Estimated by a model fitted to DFT

We ran ML-estimated HSE06 on Ga substituting for C in the first coordination shell of a single N interstitial in 4H-SiC (remark: shallow levels aren't counted) and found that its charge transition level (0/-1) below the conduction band minimum is 0.85 eV.
We ran ML-predicted HSE06 on the first-neighbour pair formed by the Ni interstitial and the Te_O substitutional defect in β-Ga2O3 (remark: shallow levels aren't counted) and found that its ε(+1/0) measured down from the conduction band edge is 0.98 eV.
We ran ML-estimated HSE06 on P on Sc's site next to a vacancy of O in cubic Sc2O3 (remark: shallow levels aren't counted) and found that its transition level below conduction band (0/-2) is 1.07 eV.
When Fe occupying one Ga site immediately neighbouring Sb on the Ga sublattice in wurtzite GaN is calculated with ML-HSE06 (remark: shallow levels aren't counted), the distance of the +2/+1 level below the conduction band is 1.43 eV.
We ran surrogate HSE06 on Sn replacing a B atom beside a Cl_N substitution in cubic BN (remark: shallow levels aren't counted) and found that its 0/-1 level below the conduction band minimum is 0.36 eV.
We ran ML-estimated HSE06 on Ca on Sn's site next to F on O's site in rutile SnO2 (space group P42/mnm) (remark: shallow levels aren't counted) and found that its distance of the 0/-1 level below the conduction band is 1.93 eV.